Estimates, from a fitted model

# ML-estimated enthalpy of formation ΔH_f [eV atom⁻¹]; ML-estimated melting point [kelvin]; ML-estimated thermal conductivity [W/(m K)]; ML-estimated atomic volume [Å³]
CsPO$_3$ (cesium metaphosphate) (No. 57) is -2.57 981 1.56 18.7
Ru$_3$Sn is 0.02 1906 21.5 15.1
Br$_9$Sr$_2$Ta is -1.77 753 0.430 32
F$_2$H$_2$MnO (No. 62) is -2.02 765 2.11 10.3
LiNSr is -0.60 1256 3.42 17.3
Ti2Fe3Pt is -0.44 1741 9.4 13.6
La3BrO4 (Cmcm) is -3.63 2168 3.44 19.0
Cr$_3$K$_3$O$_{12}$Tm$_4$ is -3.01 2186 2.95 13.0
MnO$_8$RbS$_2$ is -1.85 949 2.38 14.1
CuN$_6$Ru$_2$ is 0.33 1243 26.4 9.2
AuPt is 0.03 1593 124 15.8
HfAl$_{2.72}$Zn$_{0.28}$ is -0.41 1686 30.8 17.0
In$_2$S$_7$Sn$_2$ is -0.59 1040 1.24 23
BrC$_2$HfN$_4$Rb is -0.78 1116 2.21 19.1
CsSb$_3$ is -0.27 741 0.89 43
As$_{12}$Cd$_{10}$CsNb$_3$ is -0.28 1165 1.46 27